Calculated results with some random noise added

monoclinic HfO2, Ti on Hf's site next to interstitial Li / approximate HSE06 / binding energy (positive if they attract) (Ti_Hf(-1) + Li_i(+1) → Ti_Hf–Li_i(0)): 0.65 eV